Approximate values from a learned model for known or invented materials (not calculations):

Y2W3Si4 in P21/c was studied in ML-r²SCAN, where its elastic shear modulus equals 112 GPa.

Within an ML model of a learned potential, a-Se-As-Te-Ge (28 at.% As, 22 at.% Te and 16 at.% Ge, balance Se) is found to have a volumetric mass density of 4.58 g/cm3.

amorphous silicon titanium boron germanium oxide (Ti/(Si+Ti+B+Ge) = 0.28, B/(Si+Ti+B+Ge) = 0.23, Ge/(Si+Ti+B+Ge) = 0.11) was studied in ML-r²SCAN (remark: a learned potential made the glass), where its ε_s equals 6.44.

Hf5Ge2Sb4Au7 in No. 12 was studied in ML-r²SCAN, where its estimated E_g equals 0.00 eV.

Within ML-r²SCAN, amorphous silicon indium oxide (In/(Si+In) = 0.41) (remark: a learned potential made the glass) is found to have an ε_s of 8.0.

Within ML-r²SCAN, Tl4UO2(CO3)3 in C2/c is found to have an elastic shear modulus of 10.3 GPa.

Within ML-HSE06, Te on the Ba site in BaTe2C2O7 in No. 155 (remark: further charges may be stable) is found to have a (+1/0) donor level above the valence band of 1.79 eV.

Within ML-r²SCAN, the (11-20) surface of Ni2Pt3Zn in P6/mmm is found to have a surface energy γ of 1.82 J/m2.

Within ML-r²SCAN, amorphous ZrO2 with an IrW overlayer, interfacial oxygen 2 nm⁻² (remark: a learned potential made the glass) is found to have a work of adhesion W_ad for rigid separation of 3.25 J/m2.

Rb vacancy in RbSbSe3 in C2/m (in the growth that favours it most) was studied in ML-r2SCAN with HSE06 band edges (remark: further charges may be stable), where its formation energy (E_F = E_g/2) equals 0.41 eV.

Within ML-HSE06+SOC, InAs0.9375Sb0.0625/CdS0.875Te0.125 on In0.875Al0.125As(001) (remark: this method failed a lab check) is found to have a valence band discontinuity ΔE_v (positive if higher in InAs0.9375Sb0.0625) of 0.96 eV.

Within ML-r2SCAN+rVV10 with HSE06 band edges, BAs(111)A on a CsCuO(100) substrate is found to have a valence band discontinuity ΔE_v (positive if higher in BAs) of 0.57 eV.